Every entry in this file is a machine-learned estimate of what the listed functional would return, not a calculated or measured result. Some random noise has been added.

Our ML-estimated r2SCAN estimate of the dopant segregation energy (best interface site relative to the semiconductor interior, negative if the interface is preferred) for interstitial W located at the Si(111)/WGe2 (MoSi2 type) boundary (remark: an idealized interface) is -2.31 eV.
For Al on the Ge sublattice where Mo3Ge (A15) meets Ge(001) (remark: an idealized interface), the ML-estimated r2SCAN segregation energy (final minus initial energy as the dopant leaves the semiconductor interior for the best interface site) is -0.66 eV.
For an extra Pt atom between lattice sites at the interface between PtGe2 and Si(001) (remark: an idealized interface), we find the ML-estimated r2SCAN dopant segregation energy (best interface site relative to the semiconductor interior, negative if the interface is preferred) to be -1.4 eV.
ML-estimated r2SCAN segregation energy (negative when the best interface site is more stable than a site inside the semiconductor) for a single B atom replacing Si at the YGa/Si(111) interface (remark: an idealized interface): about -0.39 eV.
ML-estimated r2SCAN interfacial dopant segregation energy for the Na interstitial at the junction of Pb and Ge(001) (remark: an idealized interface): -1.6 eV.
This section concerns interstitial Cu at an interface site in the BaGe (relaxed from COD 2311050)/Si(001) stack (remark: an idealized interface), whose dopant segregation energy (best interface site relative to the semiconductor interior, negative if the interface is preferred) in ML-estimated r2SCAN is about -1.0 eV.
If you need the energy of segregation (dopant at the optimal interface site minus dopant in the semiconductor) for the Zn interstitial placed at the amorphous ScTaO4-on-Si(001) interface (remark: an idealized interface; a learned potential made the glass), ML-estimated r2SCAN gives -1.5 eV.
Using ML-estimated r2SCAN, we find that the interface segregation energy (referenced to the dopant inside the semiconductor, negative if the best interface site attracts it) for Sb at a site normally held by Ge at the boundary between Ge(110) and a film of Mo3Si (A15) (remark: an idealized interface) is -1.2 eV.
Turning to the Pt interstitial located at the Ge(001)/ScSb boundary (remark: an idealized interface), the ML-estimated r2SCAN segregation energy (dopant energy at the best interface site minus that inside the semiconductor) amounts to -2.7 eV.
For the segregation energy (energy change on moving the dopant from inside the semiconductor to its most stable interface site) of an interstitial Co atom at the buried interface of RhSb (relaxed from COD 9009911)-covered Si(001) (remark: an idealized interface), ML-estimated r2SCAN yields about -2.3 eV.
With ML-estimated r2SCAN, the segregation energy for Cr at an interstitial site sitting between the Lu film and the Si(111) surface (remark: an idealized interface) is about -2.4 eV.
ML-estimated r2SCAN puts the bulk-to-interface segregation energy for a single Co interstitial in the interfacial region of In (body-centred tetragonal)/Ge(110) (remark: an idealized interface) at -1.9 eV.
[ML-estimated r2SCAN] The interface segregation energy for an interstitial Au atom at the SiGe(001) face beneath a layer of In (body-centred tetragonal) (remark: an idealized interface) is -3.7 eV.
Modelling Mg substituting for Si sitting between the ReSi film and the SiGe(001) surface (remark: an idealized interface) with ML-estimated r2SCAN, one finds that the interfacial segregation energy (energy at the preferred interface site, taking the semiconductor interior as zero) is -2.06 eV.
When interstitial Au at the boundary between SiGe(001) and a film of V3Ge (remark: an idealized interface) is treated with ML-estimated r2SCAN, the interfacial segregation energy (energy at the preferred interface site, taking the semiconductor interior as zero) is -2.9 eV.
The interfacial dopant segregation energy obtained with ML-estimated r2SCAN for a single vanadium interstitial at the Ge(001) face beneath a layer of Sc5Si3 (remark: an idealized interface) is -3.3 eV.
The ML-estimated r2SCAN value of the energy of segregation (dopant at the optimal interface site minus dopant in the semiconductor) for Al at a site normally held by Ge at the La (fcc)/Ge(111) interface (remark: an idealized interface) is -1.32 eV.
